Estimates for ideal, clean interfaces

## Cr (100) [Im-3m] with a Nb2Se (100) [C2/m] overlayer
surrogate r2SCAN+rVV10 results
interfacial work of separation: 2.31 J/m^2

## GeTe (100) [Fm-3m] with a TiGa3 (001) [I4/mmm] overlayer
surrogate r2SCAN+rVV10 results
remark: this method failed a lab check: work of separation
interfacial work of separation: 1.59 J/m^2